1. cubic InP (110)/tetragonal MnF<sub>2</sub> (100) stack: ML-r2SCAN+rVV10 with HSE06 band edges valence band offset of the film with respect to the substrate 1.55 eV
2. cubic KBr (100)/hexagonal MoTe<sub>2</sub> (0001) stack, coincidence cell 2: ML-r2SCAN+rVV10 with HSE06 band edges valence band offset of the film with respect to the substrate -1.66 eV
3. Cmcm InPO4(011) on P21/c Ca3WO6(001): ML-r2SCAN+rVV10 with HSE06 band edges valence band offset of the film with respect to the substrate -0.21 eV
4. tetragonal BaO<sub>2</sub> (001)/tetragonal SrAu<sub>2</sub>O<sub>4</sub> (112) stack: ML-r2SCAN+rVV10 with HSE06 band edges valence band offset of the film with respect to the substrate 0.11 eV
5. trigonal AlPO<sub>4</sub> (10-10)/cubic Ho<sub>2</sub>O<sub>3</sub> (110) stack, coincidence cell 2: ML-r2SCAN+rVV10 with HSE06 band edges (remark: 4f levels left out) valence band offset of the film with respect to the substrate -3.01 eV
6. hexagonal SrCuAs (10-10)/cubic ZnO (100) stack: ML-r2SCAN+rVV10 with HSE06 band edges valence band offset of the film with respect to the substrate 2.78 eV
7. cubic Li<sub>2</sub>Te (111)/tetragonal SrWO<sub>4</sub> (112) stack: ML-r2SCAN+rVV10 with HSE06 band edges valence band offset of the film with respect to the substrate 3.66 eV
8. Fm-3m KCl(100) on P63mc AlN(11-20): ML-r2SCAN+rVV10 with HSE06 band edges valence band offset of the film with respect to the substrate -2.21 eV
9. monoclinic YNbO<sub>4</sub> (010)/hexagonal CdBr<sub>2</sub> (0001) [4H polytype] stack: ML-r2SCAN+rVV10 with HSE06 band edges valence band offset of the film with respect to the substrate -0.42 eV
10. R-3c GaF3(01-12) on P-3m1 SrMg2N2(10-11): ML-r2SCAN+rVV10 with HSE06 band edges valence band offset of the film with respect to the substrate -6.27 eV
11. P31c Si3N4(10-10) on Ibam SiSe2(010): ML-r2SCAN+rVV10 with HSE06 band edges valence band offset of the film with respect to the substrate 0.21 eV
12. F-43m InP(110) on Fm-3m Cs2PtCl6(110): ML-r2SCAN+rVV10 with HSE06 band edges valence band offset of the film with respect to the substrate 2.04 eV
13. rhombohedral ZnPtF<sub>6</sub> (01-12)/cubic MgO (100) stack: ML-r2SCAN+rVV10 with HSE06 band edges valence band offset of the film with respect to the substrate -2.30 eV
14. orthorhombic MoO<sub>3</sub> (100)/cubic PbTe (100) stack: ML-r2SCAN+rVV10 with HSE06 band edges valence band offset of the film with respect to the substrate -2.99 eV
15. Fm-3m SrF2(110) on F-43m SiC(110): ML-r2SCAN+rVV10 with HSE06 band edges valence band offset of the film with respect to the substrate -5.06 eV
16. tetragonal AlInAs<sub>2</sub> (100) [zincblende (110)]/monoclinic CaAl<sub>4</sub>O<sub>7</sub> (100) stack: ML-r2SCAN+rVV10 with HSE06 band edges valence band offset of the film with respect to the substrate 2.92 eV
17. Cmcm MgTi2O5(001) on P3121 GeO2(10-10): ML-r2SCAN+rVV10 with HSE06 band edges valence band offset of the film with respect to the substrate 0.78 eV
18. monoclinic Y<sub>2</sub>SiO<sub>5</sub> (11-1)/orthorhombic BaSi<sub>2</sub>O<sub>5</sub> (100) stack: ML-r2SCAN+rVV10 with HSE06 band edges valence band offset of the film with respect to the substrate 1.01 eV
19. cubic CeO<sub>2</sub> (110)/orthorhombic ScAlN<sub>2</sub> (010) [wurtzite (10-10)] stack, coincidence cell 2: ML-r2SCAN+rVV10 with HSE06 band edges valence band offset of the film with respect to the substrate -1.79 eV
20. rhombohedral GeSb<sub>2</sub>Te<sub>4</sub> (0001)/rhombohedral Th<sub>3</sub>N<sub>4</sub> (0001) stack: ML-r2SCAN+rVV10 with HSE06 band edges valence band offset of the film with respect to the substrate 0.22 eV
21. rhombohedral KLaO<sub>2</sub> (10-14)/cubic CaTe (100) stack: ML-r2SCAN+rVV10 with HSE06 band edges valence band offset of the film with respect to the substrate -1.96 eV
22. cubic Ar (111)/trigonal CaMg<sub>2</sub>As<sub>2</sub> (0001) stack: ML-r2SCAN+rVV10 with HSE06 band edges valence band offset of the film with respect to the substrate -7.25 eV
23. Fm-3m RbCl(100) on C2/c Nb2O5(100): ML-r2SCAN+rVV10 with HSE06 band edges valence band offset of the film with respect to the substrate 0.57 eV
24. trigonal CaI<sub>2</sub> (0001)/tetragonal PbTiO<sub>3</sub> (100) stack: ML-r2SCAN+rVV10 with HSE06 band edges valence band offset of the film with respect to the substrate -0.88 eV
25. Pm-3m KMgF3(100) on P63/m Si3N4(10-10): ML-r2SCAN+rVV10 with HSE06 band edges valence band offset of the film with respect to the substrate -3.87 eV
26. R-3m Ba2NF(10-14) on F-43m ScAuSn(100): ML-r2SCAN+rVV10 with HSE06 band edges valence band offset of the film with respect to the substrate -1.29 eV
27. orthorhombic LaFeO<sub>3</sub> (100)/hexagonal CuAlO<sub>2</sub> (10-10) stack: ML-r2SCAN+rVV10 with HSE06 band edges valence band offset of the film with respect to the substrate -1.36 eV
28. tetragonal SnO<sub>2</sub> (100)/orthorhombic MoO<sub>3</sub> (100) stack: ML-r2SCAN+rVV10 with HSE06 band edges valence band offset of the film with respect to the substrate 0.89 eV
29. tetragonal AlGaAs<sub>2</sub> (112) [zincblende (110)]/hexagonal WS<sub>2</sub> (0001) stack: ML-r2SCAN+rVV10 with HSE06 band edges valence band offset of the film with respect to the substrate -0.05 eV
30. cubic AlP (111)A/orthorhombic SrIn<sub>2</sub>O<sub>4</sub> (100) stack: ML-r2SCAN+rVV10 with HSE06 band edges valence band offset of the film with respect to the substrate 2.25 eV
31. R-3m Ba3As2O8(01-12) on Pm-3m KMgF3(100), fit 2: ML-r2SCAN+rVV10 with HSE06 band edges valence band offset of the film with respect to the substrate 2.26 eV
32. cubic NaBr (110)/rhombohedral CsICl<sub>2</sub> (01-12) stack: ML-r2SCAN+rVV10 with HSE06 band edges valence band offset of the film with respect to the substrate -0.25 eV